Properties predicted by machine learning for possibly hypothetical materials (not simulated directly)

Crystal & Symmetry & Functional & Elastic anisotropy (universal index) \\
\hline
Mn$_{2}$Zn$_{6}$Ge & C2/m & ML-r²SCAN & 0.9 \\
ScAl$_{3}$Tl$_{3}$InO$_{12}$ & P$\bar{1}$ & ML-r²SCAN & 0.4 \\